Predictions of a model fitted to DFT (not first-principles results):

Calculations on the (201) facet of Sr2MgSe3 (Pnma) with ML-r2SCAN+rVV10 yield a specific surface energy of 0.62 J/m^2.
With ML-r2SCAN+rVV10 with HSE06 band edges, we obtain for the fcc Cu(100)/rhombohedral CuGaO2(01-12) interface (remark: this method failed a lab check) an electron Schottky barrier of 0.86 eV.
With ML-r²SCAN, we obtain for MgGeN2 (R-3c) a total (electronic + ionic) dielectric constant of 17.7.
With ML-r2SCAN+rVV10, we obtain for CuSe3 (Im-3m) (remark: without LO-TO splitting) a top zone-centre optical mode of 190 cm-1.
With ML-r2SCAN with HSE06 band edges, we obtain for TaRu on InGaP2(001) (remark: this method failed a lab check) an electron Schottky barrier of 0.78 eV.
With ML-r²SCAN, we obtain for Mn5Ni4Sn3Rh4 (Immm) a plasma frequency ωp of 3.76 eV.
Calculations on the hexagonal Ti2GaC(0001)/cubic Ge(100) interface with ML-r2SCAN+rVV10 with HSE06 band edges (remark: this method failed a lab check) yield an electron Schottky barrier of 0.58 eV.
Calculations on TlTi2SiO2 (P6_3/mmc) with ML-r²SCAN yield a formation energy of -1.73 eV/atom.
Calculations on TaLuSnC (P6_3mc) with ML-HSE yield a predicted electronic band gap of 0.00 eV.
Calculations on glassy Nb2O5–La2O3–Ga2O3 (64 mol% Nb2O5, 31 mol% La2O3, 5 mol% Ga2O3) with ML-r2SCAN+rVV10 (remark: a learned potential made the glass) yield a formation energy E_f of -3.13 eV/atom.
Calculations on Ag2FeSe2 (Ibam) with ML-HSE yield a predicted electronic band gap of 1.12 eV.
Calculations on Cr12Sn3Ge (Pmmm) with ML-r²SCAN yield a modulus of rigidity (G) of 63 GPa.